ML estimates for known or invented materials (not calculations)

lanthanum indium sulfide (La₃InS₆) (Cmc2₁, orthorhombic)
functional: ML-r2SCAN+rVV10 shifted to the HSE06 gap
birefringence at a wavelength of 589 nm: 0.070

ScPt2Au4Si4 (C2)
functional: ML-r2SCAN
product of resistivity and electron mean free path along the most favourable axis: 21.8 ×10⁻¹⁶ Ω m²

barium tin sulfide (Ba₂Sn₃S₈) (P4₂mc, tetragonal)
functional: ML-r2SCAN+rVV10 and r2SCAN
Frohlich coupling strength for holes: 3.3

Na-Ag-Bi compound Na₃Ag₃Bi₂ (R-3m, rhombohedral)
functional: ML-DD-r2SCANH with spin-orbit coupling
DD-r2SCANH minimum direct gap minus fundamental gap: 0.042 eV

YSO (C2/c, monoclinic)
functional: ML-r2SCAN
ZPE: 77 meV per atom

hexagonal Ta₂GaC(0001) grown on orthorhombic vanadium monoboride (010)
functional: ML-r2SCAN+rVV10
work function of the film minus that of the substrate: 1.01 eV

Co-Ru-Zn compound CoRu₅Zn₆ (Cmmm, orthorhombic)
functional: ML-r2SCAN
magnitude of the spin polarisation of the Fermi-level density of states: 0.9 %

Ba₇In₈Ga₂Si₁₄MoPd₈ (Amm2, orthorhombic)
functional: ML-r2SCAN
minimum plasma frequency: 1.30 eV